Neural-network predictions for possibly hypothetical materials (not calculations).

ML-r²SCAN with HSE06 band edges run on Ba2Sc2(Rh2O5)(RhO3)2 (space group C2/c), Rh vacancy, in the growth that favours it most (remark: further charges may be stable) finished: defect formation energy ΔHD,q (q = +2, EF = EV) = 1.92 eV
ML-r²SCAN with HSE06 band edges run on SrZrN2 (space group I41/amd), Zr vacancy, in the growth that favours it most (remark: further charges may be stable) finished: defect formation energy ΔHD,q (q = +2, EF = EV) = 4.54 eV